A fitted model's guesses for known or invented materials (not first-principles results)

Q: What does ML-r2SCAN+U give for MgBF₆ (No. 2) (remark: without LO-TO splitting)?
A: The highest optical phonon frequency at Γ is 957 1/cm.

Task: estimate the ML-r2SCAN+rVV10 result for C₁₃H₂₂O (No. 2) (remark: without LO-TO splitting).
Answer: highest optical phonon frequency at Γ 3210 1/cm

Task: estimate the ML-DFT (r2SCAN) result for Ba₃CuBiO₆ (No. 167) (remark: without LO-TO splitting).
Answer: highest optical phonon frequency at Γ 524 1/cm

Q: What does ML-DFT (r2SCAN) give for MnOs₇O₁₆ (No. 71) (remark: without LO-TO splitting)?
A: The highest optical phonon frequency at Γ is 748 1/cm.